A fitted model's guesses for real and hypothetical materials (not first-principles results)

Ta2NbAl5Ga in C2/m, neutral Nb vacancy, Nb-rich
functional: ML-r2SCAN
defect formation enthalpy ΔHf: 2.2 eV

orthorhombic GaLiSeS in I2₁2₁2₁, neutral vacant Li site (VLi), lithium chemical potential at its upper limit
functional: ML-r2SCAN
defect formation enthalpy ΔHf: 3.7 eV

hexagonal Al₆Sc₃SiGe₂Te₆ in P6₃/mmc, neutral vacant Te site (VTe), tellurium chemical potential at its upper limit
functional: ML-r²SCAN+rVV10
defect formation enthalpy ΔHf: 3.3 eV

rhombohedral BaMgC₂O₆ in R3̄m, neutral vacant Mg site (VMg), magnesium chemical potential at its upper limit
functional: ML-r2SCAN
defect formation enthalpy ΔHf: 9.3 eV

orthorhombic NiNaPO₄ in Pnma, neutral vacant O site (VO), oxygen chemical potential at its upper limit
functional: ML-r2SCAN
defect formation enthalpy ΔHf: 4.9 eV

tetragonal Si₄Pd in P4/ncc, neutral vacant Si site (VSi), silicon chemical potential at its upper limit
functional: ML-r2SCAN
defect formation enthalpy ΔHf: 0.8 eV

Ti4CSb2N in P-3m1, neutral Sb vacancy, Sb-rich
functional: ML-r2SCAN
defect formation enthalpy ΔHf: 0.8 eV

orthorhombic HgCs₂Se₂ in Pbam, neutral vacant Se site (VSe), selenium chemical potential at its upper limit
functional: ML-r²SCAN+rVV10
defect formation enthalpy ΔHf: 1.9 eV

CaH2O2 in P212121, neutral H vacancy, H-rich
functional: ML-r2SCAN
defect formation enthalpy ΔHf: 2.6 eV

hexagonal Ga₂Ag₃Ba in P6/mmm, neutral vacant Ba site (VBa), barium chemical potential at its upper limit
functional: ML-r2SCAN
defect formation enthalpy ΔHf: 2.3 eV

monoclinic Ga₂In₅Mg₅ in C2/m, neutral vacant Ga site (VGa), gallium chemical potential at its upper limit
functional: ML-r2SCAN
defect formation enthalpy ΔHf: 0.1 eV

tetragonal NbSc₄N₅ in I4/mmm, neutral vacant N site (VN), nitrogen chemical potential at its upper limit
functional: ML-r2SCAN
defect formation enthalpy ΔHf: 3.3 eV

orthorhombic Li₃N₂ in Immm, neutral vacant N site (VN), nitrogen chemical potential at its upper limit
functional: ML-r2SCAN
defect formation enthalpy ΔHf: 1.5 eV

Nb2ZrC2 in R-3m, neutral C vacancy, C-rich
functional: ML-r2SCAN
defect formation enthalpy ΔHf: 2.3 eV

tetragonal RhRb₄O₅ in I4, neutral vacant O site (VO), oxygen chemical potential at its upper limit
functional: ML-r2SCAN
defect formation enthalpy ΔHf: 0.8 eV

tetragonal ordered Mg₀.₅Cd₀.₅GeAs₂ in I4̄, neutral vacant Cd site (VCd), cadmium chemical potential at its upper limit
functional: ML-r²SCAN+rVV10
defect formation enthalpy ΔHf: 2.5 eV

monoclinic Mn₅TiTe₃ in P2₁/m, neutral vacant Ti site (VTi), titanium chemical potential at its upper limit
functional: ML-r2SCAN
defect formation enthalpy ΔHf: 1.3 eV

monoclinic ReLiRbCl₃O₃ in P2₁/c, neutral vacant Re site (VRe), rhenium chemical potential at its upper limit
functional: ML-r2SCAN
defect formation enthalpy ΔHf: 8.7 eV

LaRu4Si2 in Pnnm, neutral La vacancy, La-rich
functional: ML-r2SCAN
defect formation enthalpy ΔHf: 4.7 eV

tetragonal Ga₃SmNd₈Se₄ in I4₁/amd, neutral vacant Nd site (VNd), neodymium chemical potential at its upper limit
functional: ML-r²SCAN+rVV10
defect formation enthalpy ΔHf: 2.3 eV

rutile RuO₂, neutral vacant Ru site (VRu), ruthenium chemical potential at its upper limit
functional: ML-r2SCAN
defect formation enthalpy ΔHf: 4.2 eV

RhSbS3 in Pnma, neutral S vacancy, S-rich
functional: ML-r2SCAN
defect formation enthalpy ΔHf: 1.8 eV

tetragonal Ga₂Mg₆Ba in P4/mmm, neutral vacant Ga site (VGa), gallium chemical potential at its upper limit
functional: ML-r2SCAN
defect formation enthalpy ΔHf: 1.4 eV

TlOsO3 in P-31c, neutral Os vacancy, Os-rich
functional: ML-r2SCAN
defect formation enthalpy ΔHf: 4.6 eV

monoclinic AlTlO₃ in C2/m, neutral vacant O site (VO), oxygen chemical potential at its upper limit
functional: ML-r2SCAN
defect formation enthalpy ΔHf: 2.2 eV

orthorhombic V₂Ti in Cmcm, neutral vacant vanadium site (Va_V), vanadium chemical potential at its upper limit
functional: ML-r2SCAN
defect formation enthalpy ΔHf: 2.1 eV

orthorhombic CdScRbS₃ in Cmcm, neutral vacant S site (VS), sulfur chemical potential at its upper limit
functional: ML-r²SCAN+rVV10
defect formation enthalpy ΔHf: 2.5 eV

trigonal Ni₅Mg₂Ca₃N₅ in P3̄m1, neutral vacant N site (VN), nitrogen chemical potential at its upper limit
functional: ML-PBEsol
defect formation enthalpy ΔHf: 2.1 eV

AuSc5Zn4 in P4/mmm, neutral Zn vacancy, Zn-rich
functional: ML-r2SCAN
defect formation enthalpy ΔHf: 1.6 eV

Ti4SiC3 in P63/mmc, neutral C vacancy, C-rich
functional: ML-r2SCAN
defect formation enthalpy ΔHf: 1.8 eV

orthorhombic SbNiNbO₆ in Pna2₁, neutral vacant O site (VO), oxygen chemical potential at its upper limit
functional: ML-r²SCAN+U
defect formation enthalpy ΔHf: 3.6 eV

orthorhombic MnBa₂S₃ in Cmcm, neutral vacant Mn site (VMn), manganese chemical potential at its upper limit
functional: ML-r2SCAN
defect formation enthalpy ΔHf: 3.1 eV